Estimated by a model fitted to DFT

Q: What does estimated r2SCAN+rVV10 give for Pa-3 RuSe2(100) on F-43m CdS(100)?
A: The work of separation is 1 J/m².

Q: What does estimated r2SCAN+rVV10 give for MoGe₂ (100)/Cu₃Al (021)?
A: The work of separation is 2.8 J/m².

Q: What does estimated r2SCAN+rVV10 give for PrOCl (001)/KNbO₃ (010)?
A: The work of separation is 0.7 J/m².

Task: estimate the estimated r2SCAN+rVV10 result for AlB₂ (0001)/Si (111) (remark: this method failed a lab check: work of separation).
Answer: work of separation 2.2 J/m²